# Machine-learning estimates for real and hypothetical materials (not simulated directly)

Au(001)/MgSiN2(010) | ML-r²SCAN+rVV10 (remark: this method failed a lab check) | work of separation W_sep: 1.2 J/m2
Fe7Co8Sn2Ge14Rh (No. 149) | ML-r²SCAN, quasi-harmonic to first order | α_V/3 at 300 K (r2SCAN): 13 10⁻⁶/K